According to ML-r²SCAN, Mg4N2O [Cmcm] has an average electron effective mass of 0.263 mₑ. At the ML-r²SCAN+rVV10 level, a film of rhombohedral KHoS2(10-11) on cubic SiGe(110) (remark: this method failed a lab check) shows an interface separation energy of 0.76 J m⁻². According to ML-r²SCAN+rVV10, ZrC(100)/ZrNCl monolayer has a Wad (unrelaxed) of 0.52 J m⁻². According to ML-HSE06, Cs2LiPdF4 [Fddd] has an estimated bandgap of 2.06 eV. According to ML-r²SCAN, the (211) surface of tetragonal Ga9KFr2 [I-4m2] has a surface energy per unit area of 0.56 J m⁻². At the ML-r²SCAN level, a Na contact to 6H-SiC(000-1) shows a specific interfacial energy of 1.97 J m⁻². According to ML-r²SCAN, the amorphous ZrO2/Ni3Nb interface (remark: a learned potential made the glass) has a W_sep (unrelaxed) of 2.43 J m⁻². According to ML-r²SCAN, orthorhombic SnGaMg6Y [Pmm2] has an estimated bandgap of 0.00 eV. At the ML-r²SCAN level, monoclinic Cr2TbKO8 [P2_1/c] (remark: 4f levels left out) shows an estimated bandgap of 2.87 eV. At the ML-r²SCAN level, TiAl8Si2Pd6Pt2 [P321] shows a ΔEf of -0.83 eV atom⁻¹. According to ML-HSE06, the (011) surface of orthorhombic SnMnFr2Te4 [Fddd] (from the bulk band edges) has a VBM depth below vacuum of 4.47 eV. At the ML-r²SCAN level, an YSi contact to O-terminated diamond(001) shows a specific interfacial energy of -4.55 J m⁻². According to ML-r²SCAN+rVV10, triclinic HoTeSeO5F [P-1] has an average electron effective mass of 1.82 mₑ. At the ML-r²SCAN+rVV10 level, orthorhombic Al2Ba5S8 [Cmce] shows a hole eff. mass of 2.26 mₑ. At the ML-r²SCAN level, tetragonal Ir4MgH5 [I4/m] shows a shear modulus of 86 GPa. At the ML-r²SCAN+rVV10 with HSE06 band edges level, Co(0001) in contact with LaInO3(001) shows a Schottky barrier Φn of 1.38 eV. At the ML-HSE06 + SOC level, an In0.1875Al0.8125N/In0.1875Al0.3125Ga0.5N heterostructure, strained to AlN (10−10) (remark: this method failed a lab check) shows a conduction-band edge of In0.1875Al0.3125Ga0.5N above that of In0.1875Al0.8125N of -0.42 eV. According to ML-r²SCAN, a neutral O-site vacancy (VO) in orthorhombic zinc selenate [Cmcm] (at the O-rich extreme) has a formation energy of 1.15 eV. At the ML-r²SCAN+rVV10 level, Nb(110) in contact with CaTiO3(001) (remark: this method failed a lab check) shows a work of interfacial separation per unit area of 2.16 J m⁻². At the ML model of the study of a defect (r²SCAN+rVV10, against HSE06's band edges) level, the I interstitial (I_i) in orthorhombic Si2Se [Cmcm] (remark: further charges may be stable) shows a defect formation energy E_f (EF at midgap, most favorable chemical potentials) of 3.17 eV. At the ML-r²SCAN+U level, monoclinic AgTc3Ga3Mn4O21 [C2/m] shows a shear modulus of 60 GPa. At the ML-HSE06 + SOC level, a Zn0.5625Cd0.4375Se/CdS0.9375Te0.0625 heterostructure, strained to GaAs (001) (remark: this method failed a lab check) shows a valence-band edge of Zn0.5625Cd0.4375Se above that of CdS0.9375Te0.0625 of 0.29 eV. At the ML-HSE06 level, non-crystalline Si29.5Y4.5Ti3.8O39.8N22.4 (remark: a learned potential made the glass) shows an estimated energy gap including band tails of 3.32 eV. At the ML-r²SCAN level, monoclinic AlCsTe2 [C2/c] (for T = 300 K) shows a lattice contribution to thermal conductivity in the isotopically pure limit of 0.65 W m-1 K-1.